Neither calculated nor measured, every value below is a machine-learned model's estimate of what the named method would find. Some random noise has been added.

For the carbon-sulfur pair (Cᵢ–S_O) in tetragonal germanium dioxide, we find the ML-estimated HSE Eb (neutral defects, positive means attraction) to be 0.9 eV.
For a nearest-neighbor Sc_Ga–Sb_As pair in zinc-blende GaAs, we find the ML-estimated HSE binding energy (neutral defects, positive if bound) to be about 0.0 eV.
The predicted binding energy (positive if they attract) (between neutral defects) for Sb on O's site next to W on Ge's site in rutile GeO2 (P42/mnm), using ML-estimated HSE, is about -0.2 eV.
Estimated binding energy of the complex for neutral defects (positive if bound) for Be on Ge's site next to interstitial N in zinc-blende SiGe (F-43m, an ordered alloy) (ML-estimated HSE): 2.24 eV.
For an O vacancy defect complexed with H replacing O in tetragonal STO (I4/mcm, No. 140), the E_bind for neutral pair from neutral constituents (positive if bound) at the ML-estimated HSE level of theory is 1.6 eV.
Modelling Sn on the Si sublattice at the YB₂ (relaxed from COD 1510853)/Si (111) interface (remark: an idealized interface) with ML-estimated r²SCAN, one finds that the energy of segregation (dopant at the optimal interface site minus dopant in the semiconductor) is -0.5 eV.
Modelling Pd₂Si (0001) covered first with 0.18 ML of O and then with W (110) (remark: this method has passed no lab check, and failed one on pairs that react) with ML-estimated r²SCAN+rVV10, one finds that the work of separation is 3.0 J m-2.
Evaluating the full dissociation energy (cost of separating the cluster into a vacancy and individual dopants, all neutral) for a monovacancy with two Ge and two B substituted in its first shell in diamond cubic Si with ML-estimated HSE gives about 2.4 eV.
This section concerns Cu (111) in contact with Pd₂Si (0001) across an interface containing Al at an areal density of 12.5 nm^-2 (remark: this method has passed no lab check, and failed one on pairs that react), whose relaxed film-substrate work of separation in ML-estimated r²SCAN+rVV10 is 3.1 J m-2.
Within the ML-estimated HSE approximation, the binding energy (positive if they attract) (between neutral defects) for the complex formed by substitutional N on the Se site and the Ag interstitial in 2H-tungsten(IV) selenide (P6₃/mmc) takes the value 2.21 eV.
We consider a Nb-for-Cu substitution paired with the Ni interstitial in cuprite (red copper oxide), for which the ML-estimated HSE binding energy (positive if bound) for neutral pair from neutral constituents is 2.1 eV.
In the case of Sn (100) on C54-structured TiSi₂ (001) with 6.0e14 N atoms per square centimetre trapped beneath the film (remark: this method has passed no lab check, and failed one on pairs that react), the relaxed work of separation (impurity left on the energetically preferred surface) from ML-estimated r²SCAN+rVV10 is 0.56 J m-2.
ML-estimated r²SCAN puts the segregation energy (best interface site versus semiconductor bulk, negative values favour pile-up) for interstitial Mn at the interface between ZrGe and Ge (110) (remark: an idealized interface) at -3.25 eV.
Question: For Sn on Ge's site next to interstitial Al in diamond-cubic Ge (Fd-3m), what is the binding energy of the complex (neutral pair from neutral constituents, positive if bound) in ML-estimated HSE? Answer: about 0.47 eV.
The value we adopt for the ML-estimated HSE binding energy (positive if they attract) (between neutral defects) of B in an interstitial position adjacent to Ta in an interstitial position in 3C-gallium phosphide is about 2.22 eV.
For Mg occupying one Ge site at the interface that Ge (111) forms with Sn (remark: an idealized interface), the ML-estimated r²SCAN segregation energy (minimum dopant energy over interface sites minus its energy within the semiconductor) is -0.91 eV.
